Surrogate-model predictions

orthorhombic NiSi, diffusion of the Co_Si-V_Si complex | ML-estimated DFT (r2SCAN) | migration barrier: 1.79 eV
rhombohedral LaAlO3, diffusion of interstitial nitrogen, triply positive | ML-DFT (r2SCAN) | migration barrier: 0.95 eV
bixbyite In2O3, diffusion of interstitial nitrogen, triply negative | ML-predicted DFT (r2SCAN) | migration barrier: 2.01 eV
Si3N4 [P63/m], Fe migration by the interstitial mechanism, β-phase, charge +3 | ML-predicted hybrid DFT (HSE06) | migration barrier: 0.42 eV
garnet Y3Al5O12, diffusion of interstitial nitrogen, triply negative | estimated DFT (r2SCAN) | migration barrier: 1.45 eV
ZnTe, diffusion of interstitial boron, triply positive | surrogate DFT (r2SCAN) | migration barrier: 0.89 eV
ZnSe, diffusion of the Si_Zn-V_Zn complex, net charge 0 | ML-estimated hybrid DFT (HSE06) | migration barrier: 2.01 eV
bixbyite Sc2O3, diffusion of interstitial iron, singly positive | ML-predicted DFT (r2SCAN) | migration barrier: 1.04 eV
Si, diffusion of interstitial magnesium, net charge 0 | ML-estimated DFT (r2SCAN) | migration barrier: 1.21 eV
fluorite-type NiSi2, diffusion of the Ag_Si-V_Si complex | ML-predicted DFT (r2SCAN) | migration barrier: 1.79 eV
β-Ga2O3, diffusion of interstitial aluminum, singly positive | surrogate DFT (r2SCAN) | migration barrier: 1.19 eV
4H-SiC, diffusion of the Cl_Si-V_Si complex, singly positive | estimated DFT (r2SCAN) | migration barrier: 5.47 eV
Cu2O [Pn-3m], Al migration by the interstitial mechanism, cuprite, charge +3 | ML-hybrid DFT (HSE06) | migration barrier: 0.77 eV
HfO2 [P21/c], Au migration by the interstitial mechanism, monoclinic, charge +1 | surrogate DFT (r2SCAN) | migration barrier: 2.36 eV
BAs [F-43m], Mn migration by the vacancy mechanism, zinc-blende, on B's site, paired with a vacancy of B, charge +2 | ML-estimated DFT (r2SCAN) | migration barrier: 3.85 eV
ordered zinc-blende Si0.5Ge0.5, diffusion of interstitial yttrium, singly positive | estimated hybrid DFT (HSE06) | migration barrier: 1.8 eV